Machine-learning estimates, not calculations

Within ML-r2SCAN+rVV10, CoSi(100)/RuAl(110) is found to have an ideal work of separation of 4.2 J/m^2.
Within ML-r2SCAN+rVV10, NiAl(110) on Mo2N(001) (anti-anatase structure) (remark: this method has passed no lab check, and failed one on pairs that react) is found to have an ideal work of separation of 3 J/m^2.
Pnma Ni2Si(100) on P42/mnm GeO2(100) was studied in ML-r2SCAN+rVV10 (remark: this method failed a lab check: work of separation), where its ideal work of separation equals 1.1 J/m^2.
Cmc21 Al4CO4(010) on P212121 BaSiO3(001) was studied in ML-r2SCAN+rVV10, where its ideal work of separation equals 1 J/m^2.
TlI(010)/CaNb₂O₄(011) was studied in ML-r2SCAN+rVV10, where its ideal work of separation equals 0.8 J/m^2.
Pt(111)/ScGe₂(021) was studied in ML-r2SCAN+rVV10, where its ideal work of separation equals 3.8 J/m^2.
Pd(111)/SrPd₂(110) was studied in ML-r2SCAN+rVV10, where its ideal work of separation equals 2.8 J/m^2.
Within ML-r2SCAN+rVV10, P6422 TaSi2(0001) on P63/mmc SrCuAs(0001) (remark: this method failed a lab check: work of separation) is found to have an ideal work of separation of 1.1 J/m^2.
CuAu₃(110)/Ca₃SiO(100) was studied in ML-r2SCAN+rVV10 (remark: this method failed a lab check: work of separation), where its ideal work of separation equals 2.5 J/m^2.
HfN(100)/Nb₃B₂(100) was studied in ML-r2SCAN+rVV10, where its ideal work of separation equals 3.8 J/m^2.
Within ML-r2SCAN+rVV10, ScNi₂(100)/Nb(110) is found to have an ideal work of separation of 4 J/m^2.
MoP(0001)/SiSe₂(110) was studied in ML-r2SCAN+rVV10 (remark: this method failed a lab check: work of separation), where its ideal work of separation equals 2 J/m^2.